Machine-learning estimates

When Pd₉Hg₃Ni₂Cu₂ (space group P3̄, #147) is calculated with ML-r2SCAN meta-GGA, the log moment slope with log volume is 0.52.

We ran ML-r2SCAN meta-GGA on CrSrZnS₄ (space group Imma, #74) and found that its log moment slope with log volume is 0.47.

We ran ML-r²SCAN+U on Co₂Sr₂O₇ (space group C2/m, #12) and found that its log moment slope with log volume is 0.14.

When Zn₄CoSc₅ (space group P4/mmm, #123) is calculated with ML-r2SCAN meta-GGA, the log moment slope with log volume is 1.17.